formula & symmetry & system & method & remark & result \\
\hline
amorphous Ge0.95Y0.05O1.98 & - & - & ML-hybrid DFT (HSE06) & a learned potential made the glass & estimated gap with tail states 4.76 eV \\
trigonal SrPdMnO6 & P312, trigonal & - & ML-hybrid DFT (HSE06) & - & electronic permittivity 7.41 \\
amorphous As57Al43 oxynitride with 37% N & - & - & ML-hybrid DFT (HSE06) & a learned potential made the glass & estimated gap with tail states 3.52 eV \\
orthorhombic ZnTiO3 (zinc metatitanate) & Ima2, orthorhombic & - & ML-DFT (r2SCAN) & - & estimated band gap 2.90 eV \\
rhombohedral As2S3 (arsenic(III) sulfide) & R3c, rhombohedral & - & ML-r2SCAN+rVV10 & - & electron effective mass 1.04 electron masses \\
ScGa3Au4F24 & Cm & - & ML-DFT (r2SCAN) & without LO-TO splitting & highest zone-center phonon 679 cm⁻¹ \\
tetragonal Nb2SiO7 & P4/mbm, tetragonal & - & ML-DFT (r2SCAN) & - & hole mass 2.41 m_e \\
amorphous Si88B6Nb6 oxide & - & - & ML-r2SCAN+rVV10 & a learned potential made the glass & formation energy -2.95 eV/atom \\
In0.5Al0.5As0.5P0.5/In0.4375Al0.5625As on InP(001) & - & - & ML-HSE06+SOC & this method failed a lab check & electron barrier from the first layer into the second -0.13 eV \\
orthorhombic YTi2Se5 & Pmmn, orthorhombic & (011)-oriented surface & ML-DFT (r2SCAN) & - & surface energy 0.36 J/m² \\
CdSnH6 & R-3 & - & ML-DFT (r2SCAN) & - & electronic permittivity 4.23 \\
orthorhombic Ti6PtZn5 & Immm, orthorhombic & - & ML-DFT (r2SCAN) & - & shear modulus 53 GPa \\
amorphous Ta0.59Ga0.41O2.09 & - & - & ML-DFT (r2SCAN) & a learned potential made the glass & static dielectric constant 14.0 \\
monoclinic Mg15NiSi16As32 & P2, monoclinic & - & ML-DFT (r2SCAN) & - & bulk modulus 67 GPa \\
Fd-3m La2Zr2O7(110) on F-43m InP(100), fit 2 & - & - & ML-r2SCAN+rVV10 with HSE06 band edges & - & valence offset (film less substrate) -2.69 eV \\
tetragonal Ca6As3O2 & I4/mmm, tetragonal & - & ML-DFT-PBEsol & - & bulk modulus 56 GPa \\